Estimated by a model fitted to DFT

Task: estimate the ML-predicted r²SCAN+rVV10 result for I4/mmm Y₂BiO₂(101) on top of Pm3̄m NdZn(100).
Answer: work of separation 1.87 J/m2

Task: estimate the ML-predicted r²SCAN+rVV10 result for Cmc2₁ MoP₂(010) on top of R3m GeTe(112̄0) (remark: this method failed a lab check: work of separation).
Answer: work of separation 0.67 J/m2

Task: estimate the ML-predicted r²SCAN+rVV10 result for Pnma TcP₃(100) on top of I4/m Ba₂CaWO₆(101).
Answer: work of separation 0.61 J/m2

Q: What does ML-predicted r²SCAN+rVV10 give for Fd3̄m MgSc₂S₄(100) on top of Pna2₁ ZnGeN₂(010)?
A: The work of separation is 1.34 J/m2.

Task: estimate the ML-predicted r²SCAN+rVV10 result for R-3m PtCoO2(01-12) on Fm-3m CaF2(111) (remark: this method failed a lab check: work of separation).
Answer: work of separation 0.69 J/m2

Task: estimate the ML-predicted r²SCAN+rVV10 result for Ccce AuSn4(110) on Cmcm TaB(010).
Answer: work of separation 3.42 J/m2

Task: estimate the ML-predicted r²SCAN+rVV10 result for Pbam Ti₉Se₂(010) on top of Pnma PdGe(111).
Answer: work of separation 2.34 J/m2

Q: What does ML-predicted r²SCAN+rVV10 give for P63/mmc Sr(10-11) on Pnma NiSi(001)?
A: The work of separation is 2.1 J/m2.

Task: estimate the ML-predicted r²SCAN+rVV10 result for P6/mmm NdGa₂(101̄2) on top of Fd3̄m Ti₂C(110).
Answer: work of separation 3.55 J/m2

Task: estimate the ML-predicted r²SCAN+rVV10 result for Pm3̄m HfIr₃(100) on top of I4/mmm NbGa₃(001).
Answer: work of separation 5.73 J/m2

Task: estimate the ML-predicted r²SCAN+rVV10 result for Fm-3m PtSn2(111) on Fd-3m Pd13Te3(111).
Answer: work of separation 2.64 J/m2

Task: estimate the ML-predicted r²SCAN+rVV10 result for Pm3̄m TmAu(110) on top of P2₁/m V₂O₅(001) (remark: this method failed a lab check: work of separation).
Answer: work of separation 2.88 J/m2

Q: What does ML-predicted r²SCAN+rVV10 give for Im-3 IrAs3(100) on C2/m Ga2O3(100)?
A: The work of separation is 0.35 J/m2.

Q: What does ML-predicted r²SCAN+rVV10 give for Fm-3m NaI(100) on Fm-3m NaF(100)?
A: The work of separation is 0.29 J/m2.

Q: What does ML-predicted r²SCAN+rVV10 give for I4/mcm Ta₂Ni(110) on top of R3m MoS₂(0001) (remark: this method failed a lab check: work of separation)?
A: The work of separation is 1.96 J/m2.

Q: What does ML-predicted r²SCAN+rVV10 give for P6₃/mmc Tc(0001) on top of Pnma PtGe(101)?
A: The work of separation is 3.63 J/m2.

Task: estimate the ML-predicted r²SCAN+rVV10 result for Im-3m Fe(100) on Imma NiFe2O4(100) [spinel (110)] (remark: this method failed a lab check: work of separation).
Answer: work of separation 1.77 J/m2

Q: What does ML-predicted r²SCAN+rVV10 give for P6̄m2 NbN(101̄0) on top of I4̄2d AgAlSe₂(110) (remark: this method failed a lab check: work of separation)?
A: The work of separation is 0.57 J/m2.

Q: What does ML-predicted r²SCAN+rVV10 give for Cmcm YGe₃(010) on top of Pm3̄m YbHg(100)?
A: The work of separation is 2.47 J/m2.

Q: What does ML-predicted r²SCAN+rVV10 give for P2₁/m MoTe₂(001) on top of P2₁/c Co₂Al₉(101)?
A: The work of separation is 1.31 J/m2.

Q: What does ML-predicted r²SCAN+rVV10 give for Pm3̄m TbHg(111) on top of Pm3̄m HfRu(110)?
A: The work of separation is 3.01 J/m2.

Task: estimate the ML-predicted r²SCAN+rVV10 result for I4/mcm Ir₃Si(101) on top of Fm3̄m ScB₁₂(111).
Answer: work of separation 5.44 J/m2

Task: estimate the ML-predicted r²SCAN+rVV10 result for Pcca BiGaO₃(001) on top of P4₁2₁2 SiO₂(101).
Answer: work of separation 2.6 J/m2

Q: What does ML-predicted r²SCAN+rVV10 give for P6₃/mmc Hf(0001) on top of Pnma LaGaO₃(100) (remark: this method failed a lab check: work of separation)?
A: The work of separation is 3.52 J/m2.